Surrogate-model predictions

Calculations on a Nb–W defect pair (Nb_Hf–W_Hf) in monoclinic hafnium(IV) oxide with estimated HSE06 (remark: shallow levels aren't counted) yield a transition level above valence band (+2/+1) of 3.3 eV.
With ML-HSE06, we obtain for a S–Ti defect pair (S_O–Ti_Zr) in monoclinic zirconium(IV) oxide (P21/c) (remark: shallow levels aren't counted) a transition level above valence band (+2/0) of 2.02 eV.
Calculations on Fe on Al's site next to a vacancy of O in α-Al2O3 (R-3c) with estimated HSE06 (remark: shallow levels aren't counted) yield a transition level above valence band (-1/-2) of 7.07 eV.
With ML-predicted HSE06, we obtain for a Ge–Nb defect pair (Ge_Al–Nb_Al) in AlN (aluminium nitride) (remark: shallow levels aren't counted) a transition level above valence band (+3/+2) of 2.41 eV.